Learned estimates of DFT results for possibly hypothetical materials.

* tetragonal AgLuF₄ in I4₁/amd: ML-r2SCAN meta-GGA total (electronic + ionic) dielectric constant 9
* orthorhombic CsBeVS₃ in Pnma, Cs diffusion via vacancies, ion charge: 1, path: the easiest: ML-HSE06 on a learned potential's paths activation barrier for hopping 0.6 eV
* cubic K₄Sr(CN₂)₃ in Im-3m: ML-HSE06 hybrid DFT optical dielectric constant 2.8
* BaGe2P2 in P42mc, interstitial Pd, in the growth that favours it most: ML-r2SCAN with HSE06 band edges (remark: further charges may be stable) energy of defect formation with the Fermi level at the gap centre 1.3 eV